SnZr2Ni9 in R-3m by ML-r2SCAN -> reflectance (450 nm) 56.1 %
tetragonal La2Rh5GaSi2 in P4/mbm by ML-r2SCAN -> reflectance (450 nm) 44.8 %
orthorhombic BaNiScS3 in Cmcm by ML-r2SCAN -> reflectance (450 nm) 25.3 %
hexagonal AuRh6Si6 in P6/mmm by ML-r2SCAN -> reflectance (450 nm) 43.8 %
trigonal MgAgSi in P3m1 by ML-r2SCAN -> reflectance (450 nm) 51.4 %
orthorhombic LaPtInH2 in Pmna by ML-r2SCAN -> reflectance (450 nm) 39.0 %
hexagonal Bi5Ti in P-62m by ML-r2SCAN -> reflectance (450 nm) 66.4 %
monoclinic La2Rh2Al in C2/c by ML-r2SCAN -> reflectance (450 nm) 50.6 %
BaCaCu3 in Cmcm by ML-r2SCAN -> reflectance (450 nm) 48.8 %
cubic LaAu in Pm-3m by ML-r2SCAN -> reflectance (450 nm) 53.9 %
tetragonal YZrMgZn in P4mm by ML-r2SCAN -> reflectance (450 nm) 55.4 %
tetragonal Hf2Ag4TePd4Rh in P-4m2 by ML-r2SCAN -> reflectance (450 nm) 49.4 %